These calculated values have been blurred a little, so none is exact

At the approximate hybrid DFT (HSE06) level, a H–Al defect pair (Hᵢ–Al_Si) in α-quartz silicon dioxide (remark: Al_Si–H_i(-2) is lower with its parts further apart) shows an E_b for E_F at the CBM (positive = bound) of -0.99 eV.

At the approximate DFT (r2SCAN) level, Ag interstitial migration in zinc telluride (ZnTe) in F4̄3m (zinc-blende, q = +1) shows a three-dimensional migration energy of 0.06 eV.

At the approximate hybrid DFT (HSE06) level, C on O's site next to Sn on Ga's site in β-Ga2O3 in C2/m (remark: C_O–Sn_Ga(+5) may not be converged) shows a (5+/+) CTL above the VBM of 2.04 eV.

At the approximate DFT (r2SCAN) level, K interstitial migration in hafnium dioxide (HfO₂) in P2₁/c (monoclinic, q = +1) shows a migration energy barrier along the [0 1 0] direction of 2.18 eV.

At the approximate hybrid DFT (HSE06) level, Ca on Al's site next to interstitial H in alpha-Al2O3 in R-3c shows an E_b for (Ca_Al-Hᵢ)[2+] formed from Ca_Al[+] + Hᵢ[+] (positive = bound) of 0.3 eV.